Machine-learning estimates, not calculations

We ran ML-estimated HSE06 on the complex formed by Sr incorporated on the Hf sublattice and a vanadium interstitial in hafnia in Pca21 and found that its Eb ((Sr(Hf)–vanadium(i))^× formed from Sr(Hf)′′ + vanadium(i)^••, positive = bound) is 1.14 eV.
When Al on B's site next to Na on B's site in h-BN in P63/mmc is calculated with estimated HSE06, the Eb (neutral defects, positive = bound) is 1.15 eV.
When Cl on P's site next to Y on In's site in zinc-blende InP in F-43m is calculated with ML-estimated HSE06, the Eb ((Cl(P)–Y(In))^• formed from Cl(P)^• + Y(In)^×, positive = bound) is 0.28 eV.
When Ga on Si's site next to interstitial K in 4H-SiC in P63mc is calculated with surrogate HSE06, the Eb ((Ga(Si)–K(i))^× formed from Ga(Si)′ + K(i)^•, positive = bound) is 0.68 eV.
We ran surrogate HSE06 on the Na-Na pair (Na(Ga)–Na(Ga)) in wurtzite gallium(III) nitride and found that its Eb (Fermi energy at mid-gap, positive = bound) is -0.92 eV.
When the As-B pair (As(N)–B(Al)) in 2H-aluminum nitride is calculated with ML-HSE06, the Eb ((As(N)–B(Al))^× formed from As(N)^× + B(Al)^×, positive = bound) is 1.19 eV.
We ran ML-HSE06 on Li on Al's site next to a vacancy of Al in α-Al2O3 in R-3c and found that its Eb ((Li(Al)–Va(Al))^× formed from Li(Al)^× + Va(Al)^×, positive = bound) is 1.45 eV.
When Ta on Ga's site next to Zn on Ga's site in β-Ga2O3 in C2/m is calculated with ML-HSE06, the Eb (Fermi level at the host's own trapped hole's level, positive = bound) is -0.1 eV.
We ran ML-estimated HSE06 on N on O's site next to interstitial Cl in alpha-SnO in P4/nmm and found that its Eb ((N(O)–Cl(i))^× formed from N(O)′ + Cl(i)^•, positive = bound) is 0.77 eV.
When the Ag-Sn pair (Ag(Si)–Sn(Si)) in quartz (silicon dioxide) in P3221 is calculated with ML-predicted HSE06, the Eb (Fermi energy at the valence band edge, positive = bound) is 0.39 eV.
When the Si-Cr pair (Si(C)–Cr(i)) in cubic diamond (carbon) is calculated with surrogate HSE06, the Eb ((Si(C)–Cr(i))^• formed from Si(C)^× + Cr(i)^•, positive = bound) is 0.35 eV.
We ran ML-estimated HSE06 on C on Si's site next to Y on Si's site in HfSiO4 in I41/amd and found that its Eb ((C(Si)–Y(Si))^• formed from C(Si)^• + Y(Si)^×, positive = bound) is 1.21 eV.
When the C-P pair (C(Si)–P(Si)) in diamond cubic silicon in Fd-3m is calculated with ML-estimated HSE06, the Eb ((C(Si)–P(Si))^× formed from C(Si)^× + P(Si)^• + e⁻, positive = bound) is -0.09 eV.
When the complex formed by a vacant Sn site and a vanadium interstitial in tetragonal rutile stannic oxide is calculated with ML-predicted HSE06, the Eb (neutral defects, positive = bound) is 7.06 eV.
We ran ML-predicted HSE06 on the Ge-Si pair (Ge(Zn)–Si(Zn)) in B4 zinc(II) oxide and found that its Eb ((Ge(Zn)–Si(Zn))^•••• formed from Ge(Zn)^•• + Si(Zn)^••, positive = bound) is -1.81 eV.
We ran ML-HSE06 on the Nb-Si pair (Nb(Ge)–Si(i)) in zinc-blende Si0.5Ge0.5 (ordered mixed crystal) and found that its Eb ((Nb(Ge)–Si(i))^•• formed from Nb(Ge)^• + Si(i)^•, positive = bound) is 0.67 eV.
When P on O's site next to interstitial Cu in α-quartz GeO2 in P3121 is calculated with ML-estimated HSE06, the Eb (neutral defects, positive = bound) is 3.39 eV.
We ran ML-estimated HSE06 on the As-Y pair (As(Ca)–Y(Ca)) in calcium fluoride in Fm-3m and found that its Eb ((As(Ca)–Y(Ca))′′′′ formed from As(Ca)′′′ + Y(Ca)′, positive = bound) is 0.98 eV.